Machine-learning estimates for real and hypothetical materials (not first-principles results).

According to ML-r²SCAN, the (102) surface of FeNi5O2 (I41/amd) has a work function φ of 4.6 eV.
At the ML-r2SCAN+U+rVV10 level, monoclinic Y2Cd2Mo4Pt3O23 (P2/m, no. 10) shows an incompressibility of 98 GPa.
At the ML-r2SCAN+rVV10 with HSE06 band edges level, TiAl(101) bonded to LiYF4(101) shows an n-type barrier height of 3.3 eV.
According to ML-r²SCAN, Rb2Cr4O13 (Pc) has an electron band mass of 20 m₀.
According to ML-r²SCAN, cubic Ti-Rh-Ir compound TiRhIr6 (Fm-3m, no. 225) has a shear modulus G of 217 GPa.
At the ML-r²SCAN level, amorphous SiO2–TiO2–ZnO (70 mol% SiO2, 22 mol% TiO2, 8 mol% ZnO) (remark: a learned potential made the glass) shows a static relative permittivity of 6.0.
According to ML-r²SCAN, Ba2PdGe2 (C2/c) has a predicted bandgap energy of 0.0 eV.
At the ML-r2SCAN+rVV10 level, trigonal Sb2O3 (P-3m1, no. 164) shows a heat of formation of -1.3 eV atom⁻¹.
According to an ML model of the study of adsorption in HSE06 (starting from r2SCAN's structures), monoclinic Ba-Co-Ag compound Ba3CoAg (20-1) (C2/m, no. 12) has a ΔE_ads(OH) at the HSE06 level of -1.9 eV.
According to ML-HSE06, trigonal lanthanum yttrium aluminum nitride (La4YAl3N8) (P3_121, no. 152) has a static ε_r of 27.
At the ML-r²SCAN level, the Al(Cd) alloy at 750 K shows a grain boundary segregation free energy of -0.4 eV.
At the ML-r2SCAN+rVV10 level, a Pb(111) contact to 1L-MoSSe (S side down) shows an unrelaxed work of separation W_sep of 0.5 J/m^2.
At the ML-PBEsol+SOC level, LaRu2SiP (I4mm) shows a room-temperature resistivity of 20 uOhm cm.
At the ML-r2SCAN+rVV10 level, amorphous In2O3–ZnO–MgO (44.9 mol% In2O3, 39.1 mol% ZnO, 15.9 mol% MgO) (remark: a learned potential made the glass) shows a mass density of 6.3 g/cm³.
At the ML-r²SCAN level, tetragonal aluminum ruthenium gallium germanide (Al2RuGa3Ge4) (P-4m2, no. 115) shows a plasma frequency of 4.3 eV.
At the ML-r2SCAN with HSE06 band edges level, Sc2Sb on N-terminated diamond(001) (remark: this method failed a lab check) shows an n-type barrier height of 3.5 eV.